Machine-learning estimates, not calculations

Q: What does estimated r2SCAN+rVV10 give for P42/mnm CoGa3(111) on Im-3m Mo(111)?
A: The interfacial work of separation is 3.86 J m⁻².

Q: What does estimated r2SCAN+rVV10 give for Ru(0001) on GaN(11−20) (wurtzite structure) (remark: this method failed its lab check)?
A: The interfacial work of separation is 2.53 J m⁻².

Q: What does estimated r2SCAN+rVV10 give for I4/mmm MoSi2(001) on Fm-3m ErAs(100)?
A: The interfacial work of separation is 1.61 J m⁻².

Q: What does estimated r2SCAN+rVV10 give for the cubic TlBr(100)/orthorhombic Cs$_2$S$_3$(010) interface?
A: The interfacial work of separation is 0.47 J m⁻².

Q: What does estimated r2SCAN+rVV10 give for C2/m ZnV2O6(001) on R-3m CdCl2(0001)?
A: The interfacial work of separation is 0.22 J m⁻².

Task: estimate the estimated r2SCAN+rVV10 result for a film of Ca(111) on orthorhombic perovskite-type CaZrO$_3$(001) (remark: this method failed a lab check: a work of adhesion's change between two substrates).
Answer: interfacial work of separation 1.14 J m⁻²

Q: What does estimated r2SCAN+rVV10 give for the orthorhombic NaAlF$_4$(010)/rhombohedral NdAlO$_3$(01$\bar{1}$2) interface?
A: The interfacial work of separation is 1.12 J m⁻².

Q: What does estimated r2SCAN+rVV10 give for Cmcm SrSn(001) on P63/mmc NiSb(10-10)?
A: The interfacial work of separation is 1.34 J m⁻².

Q: What does estimated r2SCAN+rVV10 give for the hexagonal Tm(10$\bar{1}$0)/cubic V$_3$Sn(100) interface?
A: The interfacial work of separation is 3.04 J m⁻².

Q: What does estimated r2SCAN+rVV10 give for the cubic NaBr(100)/tetragonal ZnF$_2$(100) interface?
A: The interfacial work of separation is 0.38 J m⁻².

Task: estimate the estimated r2SCAN+rVV10 result for the hexagonal TaB$_2$(0001)/tetragonal Ba$_2$CaWO$_6$(101) interface (remark: this method failed a lab check: work of separation).
Answer: interfacial work of separation 0.98 J m⁻²

Q: What does estimated r2SCAN+rVV10 give for Nb(110) on Li3PO4(010) (lithiophosphate structure) (remark: this method failed a lab check: a work of adhesion's change between two substrates)?
A: The interfacial work of separation is 0.74 J m⁻².

Task: estimate the estimated r2SCAN+rVV10 result for the orthorhombic AuSn$_4$(001)/hexagonal Hf$_2$S(0001) interface.
Answer: interfacial work of separation 2.99 J m⁻²

Task: estimate the estimated r2SCAN+rVV10 result for the orthorhombic LaAsTe(100)/hexagonal ZnO(10$\bar{1}$0) interface.
Answer: interfacial work of separation 1.16 J m⁻²

Q: What does estimated r2SCAN+rVV10 give for the cubic C(110)/rhombohedral ZnTiO$_3$(10$\bar{1}$4) interface?
A: The interfacial work of separation is 1.42 J m⁻².

Q: What does estimated r2SCAN+rVV10 give for a film of Ta(110) on C49-type HfSi$_2$(101) (remark: this method has passed no lab check, and failed one on pairs that react)?
A: The interfacial work of separation is 4.06 J m⁻².

Q: What does estimated r2SCAN+rVV10 give for the cubic Ir$_3$Ge$_7$(110)/chalcopyrite AgGaTe$_2$(110) interface (remark: this method failed a lab check: work of separation)?
A: The interfacial work of separation is 1.31 J m⁻².

Task: estimate the estimated r2SCAN+rVV10 result for the hexagonal TaSi$_2$(0001)/3C-Ag(100) interface.
Answer: interfacial work of separation 2.41 J m⁻²

Task: estimate the estimated r2SCAN+rVV10 result for the hexagonal MgB$_2$(10$\bar{1}$0)/rock-salt NiO(100) interface (remark: this method failed a lab check: work of separation).
Answer: interfacial work of separation 2.59 J m⁻²

Task: estimate the estimated r2SCAN+rVV10 result for the hexagonal Hf$_5$Si$_3$(10$\bar{1}$0)/tetragonal ZrSiSe(001) interface.
Answer: interfacial work of separation 2.13 J m⁻²

Q: What does estimated r2SCAN+rVV10 give for the hexagonal GaS(0001)/orthorhombic Cu$_2$ZnSiS$_4$(010) interface?
A: The interfacial work of separation is 0.31 J m⁻².

Q: What does estimated r2SCAN+rVV10 give for the CrSi2-type NbGe$_2$(0001)/body-centered cubic W(100) interface?
A: The interfacial work of separation is 4.66 J m⁻².

Q: What does estimated r2SCAN+rVV10 give for the orthorhombic SrSi$_6$N$_8$(010)/rhombohedral KLaTe$_2$(0001) interface?
A: The interfacial work of separation is 0.35 J m⁻².

Task: estimate the estimated r2SCAN+rVV10 result for the full-Heusler Co$_2$FeAl(110)/B2 LiTl(110) interface.
Answer: interfacial work of separation 1.99 J m⁻²

Task: estimate the estimated r2SCAN+rVV10 result for the orthorhombic ScGe(111)/trigonal Tm$_2$O$_2$S(0001) interface (remark: this method failed a lab check: work of separation).
Answer: interfacial work of separation 1.52 J m⁻²

Q: What does estimated r2SCAN+rVV10 give for the β-Li$_3$Sb(111)/monoclinic ScTaO$_4$(010) interface?
A: The interfacial work of separation is 0.89 J m⁻².

Task: estimate the estimated r2SCAN+rVV10 result for the B3 AlSb(110)/cubic Ba$_2$MgWO$_6$(100) interface.
Answer: interfacial work of separation 0.64 J m⁻²

Q: What does estimated r2SCAN+rVV10 give for the cubic Fe(110)/zircon-type CaCrO$_4$(110) interface (remark: this method failed a lab check: work of separation)?
A: The interfacial work of separation is 1.67 J m⁻².

Task: estimate the estimated r2SCAN+rVV10 result for the cubic TiC(100)/B32 LiGa(111) interface.
Answer: interfacial work of separation 1.6 J m⁻²

Task: estimate the estimated r2SCAN+rVV10 result for P4/mmm CuAu(110) on P6/mmm VB2(10-12).
Answer: interfacial work of separation 3.32 J m⁻²

Task: estimate the estimated r2SCAN+rVV10 result for the hexagonal Zn(0001)/trigonal AgScSe$_2$(0001) interface (remark: this method failed a lab check: work of separation).
Answer: interfacial work of separation 1.27 J m⁻²

Task: estimate the estimated r2SCAN+rVV10 result for the cubic LaN(100)/hexagonal WS$_2$(0001) interface.
Answer: interfacial work of separation 0.67 J m⁻²